{"compound": "Bi2ZnZrO6", "space_group": "R3", "system": "Sn on the Bi site (Sn(Bi)), optimal growth conditions for forming the defect", "method": "ML-r²SCAN with HSE06 band edges", "remark": "further charges may be stable", "formation energy with Fermi level at valence band top (charge 0) [eV]": 2.0}